Compound & Space group & Theory & Largest harvesting figure [GPa] \\
\hline
Ba2MnGaO5 & Ima2 & ML-r2SCAN+U and HSE06 & 3.8 \\
Y2VO4(AsO4) & #119 & ML-r²SCAN & 0.5 \\
tungsten sulfoselenide & #187 & ML-r2SCAN+rVV10 and r2SCAN & 0.0 \\
Cs6K3NbSb2O12 & #36 & ML-r²SCAN & 0.4 \\
Sr7CaPd2O12 & R32 & ML-r²SCAN & 0.0 \\
Ba3MgTiWO9 & #186 & ML-r²SCAN & 0.2 \\
brownmillerite Sr2MnGaO5 & - & ML-r2SCAN+U and HSE06 & 3.9 \\
trisodium phosphate & #218 & ML-r²SCAN & 5.8 \\
GaGeF7 & #4 & ML-r²SCAN & 0.9 \\
Ra3Am4O9 & #155 & ML-r²SCAN & 0.3 \\
Ni2MoO5 & Cc & ML-r2SCAN+U and HSE06 & 11.6 \\
I11VO24 & #25 & ML-r2SCAN+U and HSE06 & 2.2 \\
TbIn(PO4)2 & #119 & ML-r²SCAN & 1.1 \\
NH4V(NH3)O(CrO4) & #4 & ML-r2SCAN+U+rVV10 and HSE06 & 0.9 \\
Ag2CdMoO2S2 & #5 & ML-r2SCAN+rVV10 and r2SCAN & 1.5 \\
CaVS3 & #9 & ML-r2SCAN and HSE06 & 2.7 \\
MnTi3(PO4)6 & #1 & ML-r2SCAN+U and HSE06 & 0.5 \\
Mg2ZnCdSe4 & I-42m & ML-r2SCAN+rVV10 and r2SCAN & 0.7 \\
Li20AlBi3Te7 & #46 & ML-r2SCAN+rVV10 and r2SCAN & 0.4 \\
Tl2CdSiTe4 & #121 & ML-r2SCAN+rVV10 and r2SCAN & 1.4 \\
SnGe2Si & I-42d & ML-r²SCAN & 0.0 \\
HfFe3O9 & Cc & ML-r2SCAN+U and HSE06 & 3.7 \\
FrLiZnPo2 & #119 & ML-r2SCAN+rVV10 and r2SCAN & 0.1 \\
Zn2CdSi3P6 & #4 & ML-r²SCAN & 0.1 \\
NiBP2S6 & #5 & ML-r2SCAN+rVV10 and r2SCAN & 0.3 \\
Sr2MnSi2O7 & #113 & ML-r2SCAN+U and HSE06 & 0.2 \\
BiGaTe & P213 & ML-r²SCAN & 0.3 \\
TlHfF7 & #4 & ML-r²SCAN & 0.7 \\
MgInON & #29 & ML-r²SCAN & 15.4 \\
P2Se2O9 & #9 & ML-r²SCAN & 6.8 \\
Sc5Zn3GeN3O8 & #29 & ML-r²SCAN & 1.8 \\
NaMn14Ga7Cu7S31 & #121 & ML-r²SCAN & 0.3 \\